| formula | symmetry | functional | rigidity modulus [GPa] |
|---|---|---|---|
| NaSrSn5F17 (sodium strontium tin fluoride) | C2, no. 5 | ML-r2SCAN | 13 |